| compound | space group | method | states at Fermi level [per eV per atom] |
|---|---|---|---|
| Sc<sub>4</sub>TiN<sub>5</sub> (scandium titanium nitride) | I4/m | ML-PBEsol | 0.175 |